A fitted model's guesses:

We ran ML-r2SCAN+rVV10 with HSE06 band edges on Ru (0001) on top of BN (0001) (layered boron nitride type) and found that its Schottky barrier Φ<sub>n</sub> is 2.90 eV.